{"compound": "molybdenum zinc silicide Mo3ZnSi5", "space_group": "P6122", "method": "ML-r²SCAN", "LSPR quality factor −ε′/ε″ (λ = 633 nm)": 0.01}
{"compound": "La3Rh4Al7", "space_group": "P4mm", "method": "ML-r²SCAN", "LSPR quality factor −ε′/ε″ (λ = 633 nm)": 0.24}
{"compound": "SnHf2Ti4", "space_group": "R-3m", "method": "ML-r²SCAN", "LSPR quality factor −ε′/ε″ (λ = 633 nm)": 0.05}
{"compound": "Sc2CuAl", "space_group": "P2/m", "method": "ML-r²SCAN", "LSPR quality factor −ε′/ε″ (λ = 633 nm)": 0.06}
{"compound": "palladium platinum antimonide Pd9PtSb2", "space_group": "P4/mmm", "method": "ML-r²SCAN", "LSPR quality factor −ε′/ε″ (λ = 633 nm)": 0.36}
{"compound": "SrMgAu2In intermetallic", "space_group": "I-4m2", "method": "ML-r²SCAN", "LSPR quality factor −ε′/ε″ (λ = 633 nm)": 1.45}
{"compound": "lanthanum platinum aluminum germanide LaPt2AlGe", "space_group": "Cmmm", "method": "ML-r²SCAN", "LSPR quality factor −ε′/ε″ (λ = 633 nm)": 0.32}
{"compound": "Zn6ScMg5Hf2Y9", "space_group": "I4/mcm", "method": "ML-r²SCAN", "LSPR quality factor −ε′/ε″ (λ = 633 nm)": 0.24}